Surrogate-model predictions

[surrogate r²SCAN+rVV10] film of Pm-3m ErMg(111) on P4₂/mnm MgF₂(101) (remark: this method failed a lab check: work of separation): work of separation W_sep = 1.18 J/m^2
[surrogate r²SCAN+rVV10] film of Im-3m Ta(100) on Pnma LaBO₃(101) (remark: this method failed a lab check: work of separation): work of separation W_sep = 1.42 J/m^2
[surrogate r²SCAN+rVV10] TiAl(101) on ZnO(11−20) (wurtzite structure) (remark: this method failed a lab check: a work of adhesion's change between two substrates): work of separation W_sep = 2.64 J/m^2
[surrogate r²SCAN+rVV10] Pb(001)/Mo-terminated MoB₂(0001) (remark: this method has passed no lab check, and failed one on pairs that react): work of separation W_sep = 2.36 J/m^2
[surrogate r²SCAN+rVV10] P63/mmc PdTe(10-10) on Im-3m Na(110): work of separation W_sep = 1.45 J/m^2
[surrogate r²SCAN+rVV10] film of P4₂/mnm TaO₂(100) on P6₃/mmc Er(10-10): work of separation W_sep = 3.09 J/m^2
[surrogate r²SCAN+rVV10] F-43m BN(110) on P-31m SrSb2O6(10-11): work of separation W_sep = 1.89 J/m^2
[surrogate r²SCAN+rVV10] film of Fm-3m PaN(100) on Cmc2₁ Bi₂SiO₅(100) (remark: this method failed a lab check: work of separation): work of separation W_sep = 3.82 J/m^2
[surrogate r²SCAN+rVV10] I4/mcm Nb5Si3(101) on Pnnm CuSe2(010): work of separation W_sep = 3.42 J/m^2
[surrogate r²SCAN+rVV10] Zr(0001) on Al-ended AlB2(0001) (aluminium diboride structure) (remark: this method has passed no lab check, and failed one on pairs that react): work of separation W_sep = 3.77 J/m^2
[surrogate r²SCAN+rVV10] Ti(0001)/O-terminated PtCoO₂(0001) (remark: this method has passed no lab check, and failed one on pairs that react): work of separation W_sep = 6.8 J/m^2
[surrogate r²SCAN+rVV10] film of I4/mmm Bi₂O₂Se(103) on P6₃/mmc CuAlO₂(10-10): work of separation W_sep = 0.9 J/m^2
[surrogate r²SCAN+rVV10] film of Fm-3m Co₂FeAl(110) on Cmcm Pd₃Te₂(010): work of separation W_sep = 2.64 J/m^2
[surrogate r²SCAN+rVV10] Na(110)/ZnF₂(100) (remark: this method has passed no lab check, and failed one on pairs that react): work of separation W_sep = 1.13 J/m^2
[surrogate r²SCAN+rVV10] Pmmn Cu3Al(100) on P63/mmc Co(10-11): work of separation W_sep = 4.07 J/m^2
[surrogate r²SCAN+rVV10] film of P6₃/mmc Ti₂GaC(0001) on F-43m ZnSe(110) (remark: this method failed a lab check: work of separation): work of separation W_sep = 2.74 J/m^2